ZnF2 in P4_2/mnm, Cu interstitial (Cu_i), in the growth limit that most favours this defect / ML-r²SCAN with HSE06 band edges (remark: further charges may be stable) / formation energy with Fermi level in mid gap 1.53 eV
Ca3Al2P4 in C2/c, Al antisite on the P site (Al_P) / ML-DD-RSH-CAM (remark: further charges may be stable) / transition level above valence band (0/-1) 1.03 eV
CeSnF7 in P2_1 / ML-r²SCAN and HSE06 / static permittivity 7.1
monolayer MoS2 on 1T-TaS2 / ML-r²SCAN+rVV10 / unrelaxed work of separation 0.31 J/m²
Gd2PdGa3(10-11) slab in P6/mmm / ML-r²SCAN / surface energy 1.26 J/m²
CuMnInO4(010) slab in Pnma / ML-r²SCAN+U+rVV10 / ionization potential 5.41 eV
BaMgDy4O8 in Pmc2_1 / ML-PBE0 / electronic permittivity 3.76
CaBiMg2O6 in Pmn21 / ML-r²SCAN+U / predicted band gap 0.00 eV
Rb2PbS3 in C2/m / ML-r²SCAN / mean electron mass 0.70 electron masses
In4Bi3Sb in I-42m / ML-HSE06 / predicted band gap 0.00 eV
Ca2Ag5Sn6As6(001) slab in P4_2/nnm / ML-r²SCAN / work function 4.54 eV
GaSb in P6_3mc, N incorporated on the Sb sublattice (N_Sb) / ML-r²SCAN+rVV10 with HSE06 band edges (remark: further charges may be stable) / transition level above valence band (0/-1) 0.69 eV